crystal	symmetry	system	theory	remark	result
BaP8	P-1	C dopant on a P site, under the most favorable growth conditions for the defect	ML-r2SCAN with HSE06 band edges	further charges may be stable	formation energy with Fermi level in mid gap 1.66 eV
ordered In0.125Ga0.875As	F-43m	Zr dopant on a Ga site, under the most favorable growth conditions for the defect	ML-r2SCAN with HSE06 band edges	further charges may be stable	formation energy with Fermi level in mid gap 1.85 eV
scandium orthoaluminate	Pnma	Ir dopant on an Al site, under the most favorable growth conditions for the defect	ML-r2SCAN with HSE06 band edges	further charges may be stable	formation energy with Fermi level in mid gap 2.09 eV
SrIn2Se4	Fddd	Ca dopant on a Sr site, under the most favorable growth conditions for the defect	ML-r2SCAN+rVV10 with HSE06 band edges	further charges may be stable	formation energy with Fermi level in mid gap 0.17 eV
thortveitite-type indium pyrosilicate	-	Al dopant on a Si site, under the most favorable growth conditions for the defect	ML-r2SCAN with HSE06 band edges	further charges may be stable	formation energy with Fermi level in mid gap 1.21 eV
GeSiS3	P21/c	F on S's site, in the growth that favours it most	ML-r2SCAN+rVV10 with HSE06 band edges	further charges may be stable	formation energy with Fermi level in mid gap 1.16 eV
Sr2CdBiP	P21/m	In dopant on a Cd site, under the most favorable growth conditions for the defect	ML-r2SCAN+rVV10 with HSE06 band edges	further charges may be stable	formation energy with Fermi level in mid gap 0.49 eV
Cs2PtTe2	Immm	Cs monovacancy, under the most favorable growth conditions for the defect	ML-r2SCAN with HSE06 band edges	further charges may be stable	formation energy with Fermi level in mid gap 0.40 eV
distrontium silicate	Pna21	interstitial Mg atom	an ML model of the study of a defect (r2SCAN, against HSE06's band edges, with one trapped carrier's self-interaction removed)	further charges may be stable	defect's formation energy in mid-gap, under the growth that favours it 1.09 eV
Bi3InSn2Se8	C2/m	C dopant on a Se site, under the most favorable growth conditions for the defect	ML-r2SCAN+rVV10 with HSE06 band edges	further charges may be stable	formation energy with Fermi level in mid gap 3.65 eV
Na2VO3	Cmc21	Pd dopant on an O site, under the most favorable growth conditions for the defect	ML-r2SCAN with HSE06 band edges	further charges may be stable	formation energy with Fermi level in mid gap 2.32 eV
Li6Ti4In2O15	Pm	Rh dopant on a Ti site, under the most favorable growth conditions for the defect	ML-r2SCAN with HSE06 band edges	further charges may be stable	formation energy with Fermi level in mid gap 0.38 eV
CuPSe2	C2/c	O dopant on a Se site, under the most favorable growth conditions for the defect	ML-r2SCAN+rVV10 with HSE06 band edges	further charges may be stable	formation energy with Fermi level in mid gap 0.85 eV
SrSe	Fm-3m	La on Sr's site, in the growth that favours it most	ML-r2SCAN+rVV10 with HSE06 band edges	further charges may be stable	formation energy with Fermi level in mid gap -0.89 eV
Ag4CdSi2S7	Cc	Al on Si's site, in the growth that favours it most	ML-r2SCAN with HSE06 band edges	further charges may be stable	formation energy with Fermi level in mid gap -0.08 eV
BaSrY2S5	P4/mmm	Ba-on-Sr antisite, under the most favorable growth conditions for the defect	ML-r2SCAN+rVV10 with HSE06 band edges	further charges may be stable	formation energy with Fermi level in mid gap 0.13 eV
Mg2Cd3TeS4	I-4m2	Bi dopant on a S site	an ML model of the study of a defect (r2SCAN+rVV10, against HSE06's band edges)	further charges may be stable	defect's formation energy in mid-gap, under the growth that favours it 1.76 eV
rubidium lanthanum tungstate	C2/m	C dopant on an O site	an ML model of the study of a defect (r2SCAN, against HSE06's band edges)	further charges may be stable	defect's formation energy in mid-gap, under the growth that favours it 3.60 eV
NdAgTi2O6	Pmc21	Al dopant on a Ti site	an ML model of the study of a defect (r2SCAN, against HSE06's band edges)	further charges may be stable	defect's formation energy in mid-gap, under the growth that favours it 0.12 eV
silicon monophosphide	R3m	Si-on-P antisite, under the most favorable growth conditions for the defect	ML-r2SCAN with HSE06 band edges	further charges may be stable	formation energy with Fermi level in mid gap 0.95 eV
LiBaAs	P-6m2	Ni on Li's site, in the growth that favours it most	ML-r2SCAN+rVV10 with HSE06 band edges	further charges may be stable	formation energy with Fermi level in mid gap 0.97 eV
InBiS3	Pnma	S self-interstitial, under the most favorable growth conditions for the defect	ML-r2SCAN+rVV10 with HSE06 band edges	further charges may be stable	formation energy with Fermi level in mid gap 1.18 eV
Sc2GaAlO6	P21/c	interstitial H atom	an ML model of the study of a defect (r2SCAN, against HSE06's band edges)	further charges may be stable	defect's formation energy in mid-gap, under the growth that favours it 1.77 eV
Mg9Hg3Te8Se4	Cc	Se self-interstitial, under the most favorable growth conditions for the defect	ML-r2SCAN+rVV10 with HSE06 band edges	further charges may be stable	formation energy with Fermi level in mid gap 1.64 eV
ZnP2	P21/c	interstitial Co	an ML model of the study of a defect (r2SCAN, against HSE06's band edges)	further charges may be stable	defect's formation energy in mid-gap, under the growth that favours it 2.54 eV
Sb4Se3S3	Pmc21	interstitial B	an ML model of the study of a defect (r2SCAN+rVV10, against HSE06's band edges)	further charges may be stable	defect's formation energy in mid-gap, under the growth that favours it 0.65 eV
zinc silicon diphosphide	I-42d	Al dopant on a Zn site, under the most favorable growth conditions for the defect	ML-r2SCAN with HSE06 band edges	further charges may be stable	formation energy with Fermi level in mid gap -0.01 eV
Cd15Te2Se12S	C2	Te-on-Cd antisite, under the most favorable growth conditions for the defect	ML-r2SCAN+rVV10 with HSE06 band edges	further charges may be stable	formation energy with Fermi level in mid gap 1.69 eV
Ga4SiO8	C2/m	Fe dopant on a Si site, under the most favorable growth conditions for the defect	ML-r2SCAN with HSE06 band edges	further charges may be stable	formation energy with Fermi level in mid gap 0.25 eV
MgCd2ZnSe4	I-4	Ag dopant on a Mg site	an ML model of the study of a defect (r2SCAN+rVV10, against HSE06's band edges, with one trapped carrier's self-interaction removed)	further charges may be stable	defect's formation energy in mid-gap, under the growth that favours it 0.54 eV
NaGa2Se4	R-3m	Cr dopant on a Na site, under the most favorable growth conditions for the defect	ML-r2SCAN+rVV10 with HSE06 band edges	further charges may be stable	formation energy with Fermi level in mid gap 0.34 eV
K2LiAlP2	Ibam	P monovacancy, under the most favorable growth conditions for the defect	ML-r2SCAN+rVV10 with HSE06 band edges	further charges may be stable	formation energy with Fermi level in mid gap 1.05 eV